Surrogate-model predictions

Formula & Symmetry & System & Method & Result \\
\hline
4H-silicon carbide & P63mc & B_Si-F_Si & ML-predicted HSE06 & binding energy of the complex for B_Si[-] + F_Si[-] ⇌ (B_Si-F_Si)[2-] (> 0 is attractive) 0.21 eV \\
monoclinic hafnium oxide & - & K_i-O_i & ML-estimated HSE06 & binding energy of the complex for K_i[+] + O_i[+] ⇌ (K_i-O_i)[2+] (> 0 is attractive) 0 eV \\